* tetragonal ZnLi2GeO4 (I-4): ML-HSE06 εs 7
* triclinic K2GeSe3 (P-1), As_Se, under the most favorable growth conditions for the defect: ML-r2SCAN+rVV10 with HSE06 band edges (remark: further charges may be stable) formation energy with the Fermi level at midgap 1.1 eV
* PtSi/GaN(0001) stack: ML-r2SCAN with HSE06 band edges (remark: this method failed a lab check) Ec − EF at the interface 1.1 eV
* BaSrLaAlO5 (P21/m), (10-1) surface: ML-r2SCAN+rVV10 VBM depth below vacuum 4.1 eV